cubic LaP(100) deposited on cubic CdS(110), lattice match 2
functional: ML-r²SCAN+rVV10 with HSE06 band edges
valence offset (film less substrate): 1.46 eV

Zn3Be4O7 [P63], (10-10) surface
functional: ML-DFT-r2SCAN
surface energy: 1.36 J/m2